ML estimates.

Formula; Symmetry; System; Method; Remark; Result
a-Hf0.86Ta0.1W0.04Ox; -; -; ML-r²SCAN+rVV10; a learned potential made the glass; elastic modulus 137 GPa
Ag2MgSiSe4(2 1 1) surface; I-4, tetragonal; -; ML-r2SCAN; -; surface energy γ 0.46 J/m^2
Gd4Ni2Ge2Bi; C2/m, monoclinic; -; ML-r2SCAN; -; bulk elastic modulus 74 GPa
sodium orthotantalate; Cmm2, orthorhombic; temperature: 300; ML-r2SCAN; -; r2SCAN-BTE orientationally averaged lattice thermal conductivity at 300 K in the isotopically pure limit 2.82 W/mK
HgMo3S4; P-1, triclinic; missing S atom; ML-r²SCAN with HSE06 band edges; further charges may be stable; acceptor level (-1/0) above Ev 0.83 eV
Pt(001) on Zr-ended Zr2SnC(0001) (211 MAX structure); -; -; ML-r²SCAN+rVV10; this method failed a lab check; work of separation (WoS) 6.10 J/m^2
amorphous Si69Mg31 oxide; -; -; ML-HSE06; a learned potential made the glass; estimated band gap including tail states 5.53 eV
CsCaAs; P63mc, hexagonal; -; ML-r²SCAN+rVV10; -; mh* 2.01 m_e